Estimates for ideal, clean interfaces

| Crystal | Theory | Remark | Work of separation W_sep [J/m²] |
|---|---|---|---|
| AlF3(11−20)–Sc(0001) interface | estimated r2SCAN+rVV10 | this method failed a lab check: a work of adhesion's change between two substrates | 1.3 |
| In(001)/MgTe2(100) interface | estimated r2SCAN+rVV10 | this method failed a lab check: work of separation | 0.6 |
| Fe2B(211)/cubic C(100) interface | estimated r2SCAN+rVV10 | this method failed a lab check: work of separation | 4.8 |
| WSi2(001)/Sr3SnO(100) interface | estimated r2SCAN+rVV10 | - | 2.2 |
| Cmcm Hf3AlN(001) on P63/mmc MoSe2(0001) | estimated r2SCAN+rVV10 | this method failed a lab check: work of separation | 1.3 |
| Nb5Te4(110)/ZrSi(010) interface | estimated r2SCAN+rVV10 | - | 1.2 |
| Pm-3n V3Sb(100) on Pnma NiSi(001) | estimated r2SCAN+rVV10 | - | 3.5 |
| Ni5Ge3(110)/Ni(100) interface | estimated r2SCAN+rVV10 | - | 3.8 |
| P63/mmc Ru(10-10) on Pnma CoB(001) | estimated r2SCAN+rVV10 | - | 5 |
| Ru5Si3(010)/AlB2(10-11) interface | estimated r2SCAN+rVV10 | - | 3.5 |
| NaF(001)–Pb(111) interface | estimated r2SCAN+rVV10 | this method failed a lab check: a work of adhesion's change between two substrates | 0.2 |
| MgF2(101)–Pd(111) interface | estimated r2SCAN+rVV10 | this method failed a lab check: a work of adhesion's change between two substrates | 0.6 |